Machine-learning estimates, not calculations

crystal; theory; remark; work of separation [J/m²]
tetragonal NbRu(110)/tetragonal niobium arsenide (001) interface; estimated r2SCAN+rVV10; -; 5.07
monoclinic molybdenum dioxide (010)/cubic nickel(111) interface; estimated r2SCAN+rVV10; -; 1.81
Fm-3m PrH2(111) on P42/mnm IrO2(101); estimated r2SCAN+rVV10; -; 3.76
tetragonal MnIr(112)/tetragonal tin monoxide (001) interface; estimated r2SCAN+rVV10; this method failed a lab check: work of separation; 1.48
cubic tantalum(100)/cubic ZrIr3(100) interface; estimated r2SCAN+rVV10; -; 6.05
cubic YPd3(111)/cubic gold(110) interface; estimated r2SCAN+rVV10; -; 2.76
cubic Mo3Ge(110)/orthorhombic dicobalt silicide (100) interface; estimated r2SCAN+rVV10; -; 5.2
P6/mmm ScB2(10-11) on Cmc21 Si2N2O(010); estimated r2SCAN+rVV10; this method failed a lab check: work of separation; 2.7
Fm-3m DyH2(110) on Fd-3m HfW2(111); estimated r2SCAN+rVV10; -; 2.85
cubic ruthenium aluminide (100)/cubic lead telluride (100) interface; estimated r2SCAN+rVV10; this method failed a lab check: work of separation; 2.91
tetragonal MnPd(001)/cubic PtAl(110) interface; estimated r2SCAN+rVV10; -; 3.4
rhombohedral titanium(III) oxide (01-12)/monoclinic arsenic telluride (001) interface; estimated r2SCAN+rVV10; this method failed a lab check: work of separation; 0.77
I4/mcm Zr2Si(211) on P-3m1 La2O2S(0001); estimated r2SCAN+rVV10; this method failed a lab check: work of separation; 1.54
tetragonal tantalum arsenide (001)/orthorhombic ditungsten carbide (010) interface; estimated r2SCAN+rVV10; -; 4.67
hexagonal tantalum digermanide (10-10)/orthorhombic Si2CN4(100) interface; estimated r2SCAN+rVV10; this method failed a lab check: work of separation; 1.97
tetragonal iridium oxide (100)/cubic iridium triantimonide (110) interface; estimated r2SCAN+rVV10; this method failed a lab check: work of separation; 2.39
orthorhombic dinickel germanide (001)/cubic lanthanum(110) interface; estimated r2SCAN+rVV10; -; 3.42
tetragonal niobium arsenide (101)/cubic zirconium carbide (100) interface; estimated r2SCAN+rVV10; -; 2.17
cubic neodymium antimonide (100)/tetragonal yttrium tetraboride (001) interface; estimated r2SCAN+rVV10; -; 2.01
antimony(0001) bonded to rutile-structured silica(110); estimated r2SCAN+rVV10; this method failed a lab check: a work of adhesion's change between two substrates; 0.34
cubic LaMg(110)/orthorhombic InGaN2(010) [wurtzite (10-10)] interface; estimated r2SCAN+rVV10; this method failed a lab check: work of separation; 3.07
tungsten(111) (Im-3m)/cubic lanthanum tristannide (111) interface; estimated r2SCAN+rVV10; -; 2.86
tetragonal tantalum dioxide (110)/cubic calcium fluoride (110) interface; estimated r2SCAN+rVV10; this method failed a lab check: work of separation; 1.31
iridium(111) bonded to VSi-terminated trivanadium silicide (001); estimated r2SCAN+rVV10; this method has passed no lab check, and failed one on pairs that react; 5.84